Estimated by a model fitted to DFT

cuprite Cu₂O(111) covered by rhombohedral Ba₃As₂O₈(0001) | ML-predicted r²SCAN+rVV10 | work of interfacial separation: 0.92 J m-2
face-centered cubic Ag(100) covered by orthorhombic Nb₅B₆(010) | ML-predicted r²SCAN+rVV10 | work of interfacial separation: 2.82 J m-2
orthorhombic YAlO₃(110) covered by kagome CoSn(0001) | ML-predicted r²SCAN+rVV10 (remark: this method failed a lab check: work of separation) | work of interfacial separation: 1.19 J m-2
wurtzite-derived Zn₂PN₃(100) covered by tetragonal NbPd₃(112) | ML-predicted r²SCAN+rVV10 (remark: this method failed a lab check: work of separation) | work of interfacial separation: 2.28 J m-2
tetragonal Ti₂N(111) covered by CrB-type NiB(010) | ML-predicted r²SCAN+rVV10 | work of interfacial separation: 3.84 J m-2
Pnma Ru2Si(001) on R-3m GaGeTe(0001) | ML-predicted r²SCAN+rVV10 (remark: this method failed a lab check: work of separation) | work of interfacial separation: 0.81 J m-2
Pt₃Sn(111)–FeB-type TiB(101) interface | ML-predicted r²SCAN+rVV10 (remark: this method has passed no lab check, and failed one on pairs that react) | work of separation (WoS): 3.63 J m-2
Fm-3m NaCl(110) on P6222 CrSi2(10-10) | ML-predicted r²SCAN+rVV10 | work of interfacial separation: 0.72 J m-2